Surrogate-model predictions

{"compound": "ordered Hf0.5Zr0.5O2", "space_group": "Pc", "system": "K-In pair (K_Hf–In_Zr), compositionally ordered alloy", "method": "ML-predicted hybrid DFT (HSE06)", "remark": "shallow levels aren't counted", "transition level (2-/4-) above Ev [eV]": 2.01}
{"compound": "monoclinic hafnia", "space_group": "P2_1/c", "system": "Ta-Sc pair (Ta_Hf–Sc_Hf)", "method": "surrogate hybrid DFT (HSE06)", "remark": "shallow levels aren't counted", "double acceptor level (-/2-) above Ev [eV]": 5.39}
{"compound": "4H-silicon carbide", "space_group": "P6_3mc", "system": "Pt-O pair (Pt_Si–O_C)", "method": "surrogate hybrid DFT (HSE06)", "remark": "shallow levels aren't counted", "double acceptor level (-/2-) above Ev [eV]": 2.9}
{"compound": "rutile germania", "system": "Lu-Fe pair (Lu_Ge–Fe_Ge)", "method": "ML-hybrid DFT (HSE06)", "remark": "shallow levels aren't counted", "acceptor level (0/-) above Ev [eV]": 1.17}
{"compound": "monoclinic zirconium dioxide", "system": "Nb-K pair (Nb_Zr–K_Zr)", "method": "ML-estimated hybrid DFT (HSE06)", "remark": "shallow levels aren't counted", "transition level (3-/4-) above Ev [eV]": 5.09}
{"compound": "wurtzite beryllium oxide", "system": "Te-B pair (Te_O–B_Be)", "method": "surrogate hybrid DFT (HSE06)", "remark": "shallow levels aren't counted", "double donor level (2+/+) above Ev [eV]": 1.39}
{"compound": "β-silicon nitride", "system": "Nb-Nb pair (Nb_Si–Nb_Si)", "method": "ML-estimated hybrid DFT (HSE06)", "remark": "shallow levels aren't counted", "double donor level (2+/+) above Ev [eV]": 2.18}
{"compound": "alpha-quartz silica", "space_group": "P3_221", "system": "N-Nb pair (N_i–Nb_Si)", "method": "estimated hybrid DFT (HSE06)", "remark": "shallow levels aren't counted", "double acceptor level (-/2-) above Ev [eV]": 7.18}
{"compound": "C (carbon)", "space_group": "Fd-3m", "system": "Li-Be pair (Li_i–Be_C)", "method": "surrogate hybrid DFT (HSE06)", "remark": "shallow levels aren't counted", "acceptor level (0/-) above Ev [eV]": 1.23}
{"compound": "rutile (titanium dioxide)", "system": "W-As pair (W_Ti–As_Ti)", "method": "ML-estimated hybrid DFT (HSE06)", "remark": "shallow levels aren't counted", "acceptor level (0/-) above Ev [eV]": 3.19}
{"compound": "zinc-blende boron arsenide", "system": "Si-O pair (Si_As–O_As)", "method": "ML-hybrid DFT (HSE06)", "remark": "shallow levels aren't counted", "double acceptor level (-/2-) above Ev [eV]": 1.74}
{"compound": "α-Al2O3", "space_group": "R-3c", "system": "B on Al's site next to interstitial F", "method": "ML-hybrid DFT (HSE06)", "remark": "shallow levels aren't counted", "transition level (-/3-) above Ev [eV]": 7.65}